Estimates, from a fitted model

K$_{10}$Cd$_{4}$Sn$_{4}$S$_{17}$ datasheet
ML-estimated E_g (typ.): 3.32 eV
Does anyone have the ML-estimated fundamental band gap of Dy1.94Sb0.06Ru2O7 handy?
It's 0.82 eV.
ML-estimated band gap of Sb$_{2}$Se$_{2.24}$S$_{0.76}$ at 300 K: 1.19 eV
Specification: ML-estimated band gap E_g of MgTe0.9Se0.1, 3.00 eV
Among its properties, B$_{0.05}$C$_{0.95}$ has an ML-estimated band gap E_g of 3.14 eV.
The room-temperature ML-estimated band-gap energy in KCd$_{4}$Al$_{5}$Te$_{12}$ is 2.45 eV.
Caption: InNiO$_{3}$ unit cell. ML-estimated band gap E_g: 0.57 eV.
Per our discussion, Ir15Si26 has an ML-estimated band gap of 1.49 eV.